Learned estimates of DFT results for materials that may not exist (not first-principles results):

| Crystal | Symmetry | Theory | Permittivity at 633 nm (ε2) |
|---|---|---|---|
| MnRh$_5$ | P4/mmm, tetragonal | ML-DFT (r2SCAN) | 32.0 |
| Nb$_2$Si$_3$ | C2/m, monoclinic | ML-DFT (r2SCAN) | 20.2 |
| TaMnZn$_2$ | P4/mmm, tetragonal | ML-DFT (r2SCAN) | 19.6 |
| Sc15NiSb3PSe16 | Cm | ML-DFT (r2SCAN) | 6.6 |
| Sr$_2$Tb$_{15}$Zn$_8$Cu$_{12}$Ir$_{18}$ | Immm, orthorhombic | ML-DFT (r2SCAN) | 22.6 |
| AgCu$_3$Zn$_5$ | P6$_3$/mcm, hexagonal | ML-DFT (r2SCAN) | 16.5 |
| Fe$_2$AgAl$_3$ | P6$_3$/mmc, hexagonal | ML-DFT (r2SCAN) | 19.5 |
| Tm3Ni7B2 | P63/mmc | ML-DFT (r2SCAN) | 22.7 |
| Zn$_7$Sn$_5$ | C2/m, monoclinic | ML-DFT (r2SCAN) | 28.3 |
| LaMg$_4$Cu$_2$ | P4$_2$/mnm, tetragonal | ML-DFT (r2SCAN) | 19.0 |
| Y$_2$P$_3$GaAl$_4$ | P$\bar{4}$m2, tetragonal | ML-DFT (r2SCAN) | 18.3 |
| Hf$_2$ZrSnGe$_2$ | Pm, monoclinic | ML-DFT (r2SCAN) | 19.5 |
| Cd2BiS | R-3m | ML-DFT (r2SCAN) | 10.6 |
| TaMn$_4$B | F$\bar{4}$3m, cubic | ML-DFT (r2SCAN) | 34.4 |
| Be$_2$N$_2$Pt | P2/c, monoclinic | ML-DFT (r2SCAN) | 5.5 |
| BaLaFe$_2$Sb$_2$ | P$\bar{3}$m1, trigonal | ML-r2SCAN+rVV10 | 12.1 |